Wherever a method is named below, the value is a machine-learned estimate of what it would give, not a calculation or measurement. Some random noise has been added.

According to ML-predicted HSE06, the neutral-interstitial binding energy for diamond-cubic Ge (No. 227) containing silver at an interstitial site attached to a cluster of one Te substituted next to a vacancy equals about 3.4 eV.
System: an extra manganese atom between lattice sites trapped by a dopant-vacancy complex of composition P3V in diamond-cubic Ge (Fd-3m) (remark: all defects neutral); functional: ML-predicted HSE06; incremental interstitial binding energy: about 4.04 eV.
For the dopant-decorated vacancy Se3ZnV in α-Ge, the cluster binding energy (isolated neutral vacancy and dopants minus the neutral cluster) at the ML-predicted HSE06 level of theory is 7.2 eV.
What does ML-predicted HSE06 give for the binding energy (positive if they attract) (between neutral defects) of the Hf_{i}-Sc_{i} complex in diamond cubic Si (No. 227)? about 1.42 eV.
For diamond-cubic Ge (Fd-3m) containing one tungsten atom in an interstitial position attached to the Al2V complex, the trapping energy (energy released when the neutral cluster binds one more neutral interstitial) at the ML-predicted HSE06 level of theory is about 2.75 eV.
For a defect pair of a Ca substitutional on Si and a Cr interstitial in zincblende Si0.5Ge0.5 (alloy with ordered site occupancy), the binding energy of the complex (neutral defects, positive if bound) expected from ML-predicted HSE06 is 2.3 eV.
Using ML-predicted HSE06, we find that the binding energy of the added interstitial for the defect in Si-I made by adding the Sc_i defect to a vacancy whose nearest neighbours include two Te (remark: all defects neutral) is 1.94 eV.
The ML-predicted HSE06 pairing energy (energy cost of separating the pair) for neutral pair from neutral constituents for the gold-cobalt pair (Au_i–Co_Si) in zinc-blende SiGe (modeled as an ordered alloy) is about 2.1 eV.
[ML-predicted HSE06] The binding energy E_b (positive means attraction) for neutral defects for a copper–beryllium defect pair (Cu_Si–Be_Si) in zinc-blende SiGe (F-43m, ordered alloy structure) is 0.6 eV.
The ML-predicted HSE06 result for the E_b (neutral pair from neutral constituents, positive = bound) of C incorporated on the Si sublattice neighboring an interstitial H atom (C_Si–H_i) in zinc-blende SiGe (modeled as an ordered alloy) is 1.4 eV.
The ML-predicted HSE06 data give the total neutral-cluster binding energy for a cluster of two B and one Sb substituted next to a vacancy in diamond cubic Si (Fd-3m) as about 3.1 eV.
ML-predicted HSE06 pairing energy for neutral pair from neutral constituents (energy cost of separating the pair) for the sodium–ruthenium complex (Na_Ge–Ru_Ge) in diamond-cubic germanium (Fd-3m, No. 227): 1.65 eV.
The ML-predicted HSE06 result for the binding energy for neutral defects (energy cost of separating the pair) of the complex formed by B at an interstitial site and a substitutional Ni impurity in Si is 3.6 eV.
What does ML-predicted HSE06 give for the trapping energy (energy released when the neutral cluster binds one more neutral interstitial) of the complex formed when an interstitial copper atom joins a vacant site bordered by four Bi in substitutional positions in diamond-cubic germanium (#227)? 1.0 eV.
In the case of a dopant-vacancy complex of composition Te2V in silicon-I after capturing one titanium atom in an interstitial position (remark: all defects neutral), the binding energy of the added interstitial from ML-predicted HSE06 is about 1.85 eV.
In the case of Bi on Ge's site next to interstitial Mn in diamond-cubic Ge (Fd-3m), the pairing energy (positive = bound) for neutral defects from ML-predicted HSE06 is 0.3 eV.
The predicted interstitial binding energy (relative to the existing neutral cluster and a distant neutral interstitial, positive if bound) for the vacancy-dopant cluster CV in Si after capturing a single niobium interstitial, using ML-predicted HSE06, is 4.24 eV.
